Estimated by a model fitted to DFT

Q: What does surrogate hybrid DFT (HSE06) give for a substitutional Fe impurity at the Zr site complexed with a substitutional Ba impurity at the Hf site in Hf1 O4 Zr1 (space group Pc) (modeled as an ordered alloy)?
A: The binding energy ((Ba_{Hf}-Fe_{Zr})^{•} formed from Ba_{Hf}^{×} + Fe_{Zr}^{•}, positive = bound) is 0.9 eV.

Task: estimate the estimated hybrid DFT (HSE06) result for a C interstitial complexed with a substitutional Mg impurity at the Zn site in zincblende ZnSe (space group F-43m).
Answer: binding energy (neutral pair from neutral constituents, positive = bound) 0.33 eV

Task: estimate the estimated hybrid DFT (HSE06) result for a vacancy of N next to interstitial Na in h-BN (space group P63/mmc).
Answer: binding energy ((V_{N}-Na_{i})^{•} formed from V_{N}^{×} + Na_{i}^{•}, positive = bound) 1.17 eV

Q: What does surrogate hybrid DFT (HSE06) give for a C-on-Si antisite complexed with a substitutional Au impurity at the Si site in 4H-SiC (space group P63mc)?
A: The binding energy ((Au_{Si}-C_{Si})′′′ formed from Au_{Si}′′′ + C_{Si}^{×}, positive = bound) is 0.14 eV.

Task: estimate the surrogate hybrid DFT (HSE06) result for a Mn interstitial complexed with N at a substitutional site in diamond cubic Si (space group Fd-3m).
Answer: binding energy ((N_{Si}-Mn_{i})^{•} formed from N_{Si}^{×} + Mn_{i}^{•}, positive = bound) 1.86 eV

Q: What does ML-hybrid DFT (HSE06) give for a substitutional Se impurity at the O site complexed with a substitutional N impurity at the O site in ferroelectric orthorhombic HfO2?
A: The binding energy (Fermi level at the conduction band minimum, positive = bound) is 0 eV.

Q: What does surrogate hybrid DFT (HSE06) give for a substitutional Y impurity at the Mg site complexed with a substitutional Re impurity at the Mg site in periclase (MgO)?
A: The binding energy ((Re_{Mg}-Y_{Mg})^{×} formed from Re_{Mg}′ + Y_{Mg}^{•}, positive = bound) is 0.8 eV.

Task: estimate the ML-hybrid DFT (HSE06) result for a Cu interstitial complexed with a Cl interstitial in sapphire (Al2O3).
Answer: binding energy ((Cl_{i}-Cu_{i})^{••••} formed from Cl_{i}^{•} + Cu_{i}^{•••}, positive = bound) -0.71 eV

Task: estimate the ML-hybrid DFT (HSE06) result for a substitutional Sn impurity at the Ga site complexed with a substitutional Se impurity at the As site in zincblende GaAs.
Answer: binding energy (Fermi level at the valence band maximum, positive = bound) -0.48 eV

Q: What does estimated hybrid DFT (HSE06) give for a substitutional Ga impurity at the Si site complexed with a substitutional Be impurity at the Si site in zincblende SiGe (space group F-43m) (modeled as an ordered alloy)?
A: The binding energy ((Be_{Si}-Ga_{Si})′′ formed from Be_{Si}′′ + Ga_{Si}′ + h⁺, positive = bound) is -0.24 eV.

Task: estimate the ML-predicted hybrid DFT (HSE06) result for a N interstitial complexed with a K interstitial in 2H-WSe2.
Answer: binding energy ((K_{i}-N_{i})^{•} formed from K_{i}^{•} + N_{i}^{×}, positive = bound) 0.33 eV

Task: estimate the estimated hybrid DFT (HSE06) result for Mg at a substitutional site complexed with Ga at a substitutional site in Ge-I.
Answer: binding energy (Fermi level at the valence band maximum, positive = bound) -0.08 eV

Task: estimate the ML-predicted hybrid DFT (HSE06) result for the As vacancy complexed with a substitutional Sr impurity at the Ga site in CuAu-type InGaAs2 (modeled as an ordered alloy).
Answer: binding energy ((Sr_{Ga}-V_{As})^{×} formed from Sr_{Ga}′ + V_{As}^{•}, positive = bound) 1.03 eV

Task: estimate the estimated hybrid DFT (HSE06) result for Hf on Ga's site next to Li on Ga's site in wurtzite GaN (space group P63mc).
Answer: binding energy ((Hf_{Ga}-Li_{Ga})^{•} formed from Hf_{Ga}^{•} + Li_{Ga}^{×}, positive = bound) 0.29 eV

Q: What does estimated hybrid DFT (HSE06) give for a substitutional N impurity at the O site complexed with a substitutional Be impurity at the La site in hexagonal La2O3 (space group P-3m1)?
A: The binding energy ((Be_{La}-N_{O})^{•••} formed from Be_{La}′ + N_{O}^{••••}, positive = bound) is 2.37 eV.

Q: What does ML-predicted hybrid DFT (HSE06) give for a substitutional Ti impurity at the In site complexed with a substitutional Mo impurity at the In site in cubic In2O3?
A: The binding energy (Fermi level at the host's own trapped hole's level, positive = bound) is -0.76 eV.